Wherever a method is named below, the value is a machine-learned estimate of what it would give, not a calculation or measurement. Some random noise has been added.

Checked the ML-estimated HSE06 binding energy for neutral pair from neutral constituents (positive = bound) for Bi on As's site next to interstitial Ti in zinc-blende AlAs (F-43m) and got 0.76 eV.
What does ML-estimated HSE06 give for the pair binding energy for neutral pair from neutral constituents (isolated defects minus complex) of the Cu-Au pair (Cu_i–Au_i) in zinc-blende gallium arsenide? about 1.0 eV.
[ML-estimated HSE06] The pair binding energy for neutral defects (isolated defects minus complex) for a vacancy–B defect pair (Vac_W–B_i) in 2H-WSe2 is 2.9 eV.
Note on Cl on N's site next to S on N's site in BN (F-43m): pair binding energy for neutral pair from neutral constituents (positive if bound) with ML-estimated HSE06 is 1.0 eV.
Result for F on O's site next to interstitial Mo in ceria (CeO2) (Fm-3m), ML-estimated HSE06 level, E_bind (energy released on pairing) for neutral defects: 0.1 eV.
The ML-estimated HSE06 functional places the pair binding energy (energy cost of separating the pair) for neutral pair from neutral constituents for the Ba–vacancy complex (BaSi–VC) in zincblende SiC at about 5.3 eV.
ML-estimated HSE06 predicts the binding energy Eb for neutral pair from neutral constituents (energy cost of separating the pair) for Ru at an interstitial site adjacent to Zn at an interstitial site in zinc-blende InP to be about 1.04 eV.
For the pairing energy (neutral defects, isolated defects minus complex) of the complex formed by Nb at an interstitial site and W at an interstitial site in C (carbon) (Fd3̄m, #227), ML-estimated HSE06 yields about 5.2 eV.
